Sr$_{2}$ZnAsN (space group P2$_{1}$/m), absolute temperature 300 K
functional: ML-r²SCAN
isotopically pure lattice thermal conductivity: 3.7 W m-1 K-1

Li4MgSeO6 (space group C2), at 300 K
functional: ML-r²SCAN+rVV10
isotopically pure lattice thermal conductivity: 7.3 W m-1 K-1

SnS$_{2}$O$_{6}$F$_{2}$ (space group P2$_{1}$/c), absolute temperature 300 K
functional: ML-r²SCAN+U+rVV10
isotopically pure lattice thermal conductivity: 0.69 W m-1 K-1

W$_{3}$SO$_{12}$ (space group P1)
functional: ML-r²SCAN
mean κ$_{lat}$ at 300 K with no phonon–isotope scattering (r2SCAN phonon BTE): 4.9 W m-1 K-1

Ac$_{2}$GeVO$_{6}$ (space group P2$_{1}$/c), absolute temperature 300 K
functional: ML-r²SCAN+U
isotopically pure lattice thermal conductivity: 4.1 W m-1 K-1

Cs$_{3}$La$_{2}$AcS$_{6}$ (space group C2/m), absolute temperature 300 K
functional: ML-r²SCAN+rVV10
isotopically pure lattice thermal conductivity: 2.00 W m-1 K-1

BaNi$_{3}$O$_{4}$ (space group P$\bar{4}$), absolute temperature 300 K
functional: ML-r²SCAN
isotopically pure lattice thermal conductivity: 2.86 W m-1 K-1

Na2ZnTiO4 (space group P-3m1), at 300 K
functional: ML-r²SCAN
isotopically pure lattice thermal conductivity: 5.3 W m-1 K-1

YBiGa$_{2}$O$_{6}$ (space group R3), absolute temperature 300 K
functional: ML-r²SCAN+U
isotopically pure lattice thermal conductivity: 3.05 W m-1 K-1

BaSrZn$_{2}$S$_{4}$ (space group P4/mbm), absolute temperature 300 K
functional: ML-r²SCAN+rVV10
isotopically pure lattice thermal conductivity: 2.29 W m-1 K-1

LaAsP$_{2}$O$_{9}$ (space group I$\bar{4}$m2), absolute temperature 300 K
functional: ML-r²SCAN
isotopically pure lattice thermal conductivity: 3.3 W m-1 K-1

Na$_{4}$ScAl$_{2}$Si$_{3}$O$_{12}$Cl (space group Cc)
functional: ML-r²SCAN
mean κ$_{lat}$ at 300 K with no phonon–isotope scattering (r2SCAN phonon BTE): 2.91 W m-1 K-1

Ag$_{6}$Hf$_{2}$O$_{7}$ (space group C2/c), temperature: 300
functional: ML-r²SCAN
mean κ$_{lat}$ at 300 K with no phonon–isotope scattering (r2SCAN phonon BTE): 1.42 W m-1 K-1

LiBa$_{2}$NH$_{2}$ (space group Pnma), absolute temperature 300 K
functional: ML-r²SCAN
isotopically pure lattice thermal conductivity: 2.08 W m-1 K-1

ZnRuTeO6 (space group P-31c), at 300 K
functional: ML-r²SCAN
isotopically pure lattice thermal conductivity: 5.7 W m-1 K-1

AlHfTaO$_{6}$ (space group P1), absolute temperature 300 K
functional: ML-r²SCAN
isotopically pure lattice thermal conductivity: 7.9 W m-1 K-1

Ba$_{2}$SiS$_{8}$O$_{28}$ (space group P2$_{1}$/c)
functional: ML-r²SCAN
mean κ$_{lat}$ at 300 K with no phonon–isotope scattering (r2SCAN phonon BTE): 0.76 W m-1 K-1

Cd$_{2}$Si$_{2}$SbAs$_{3}$ (space group C2), absolute temperature 300 K
functional: ML-r²SCAN+rVV10
isotopically pure lattice thermal conductivity: 5.9 W m-1 K-1

KNi$_{2}$(BO$_{3}$)Cl$_{2}$ (space group R32), absolute temperature 300 K
functional: ML-r²SCAN
isotopically pure lattice thermal conductivity: 2.05 W m-1 K-1

Sr$_{2}$Mo$_{2}$SeS$_{6}$ (space group P3m1), absolute temperature 300 K
functional: ML-r²SCAN+rVV10
isotopically pure lattice thermal conductivity: 2.02 W m-1 K-1

BaZn(SO$_{4}$)$_{2}$ (space group P$\bar{6}$2m), temperature: 300
functional: ML-r²SCAN
mean κ$_{lat}$ at 300 K with no phonon–isotope scattering (r2SCAN phonon BTE): 1.62 W m-1 K-1

SrSn4Te5 (space group R-3m), temperature: 300
functional: ML-r²SCAN+rVV10
mean κ$_{lat}$ at 300 K with no phonon–isotope scattering (r2SCAN phonon BTE): 0.95 W m-1 K-1

Ca$_{2}$La$_{3}$In$_{3}$Te$_{8}$ (space group R$\bar{3}$m), temperature: 300
functional: ML-r²SCAN
mean κ$_{lat}$ at 300 K with no phonon–isotope scattering (r2SCAN phonon BTE): 1.14 W m-1 K-1

K5La2Ce2YS10 (space group C2/m), at 300 K
functional: ML-r²SCAN+rVV10
isotopically pure lattice thermal conductivity: 3.05 W m-1 K-1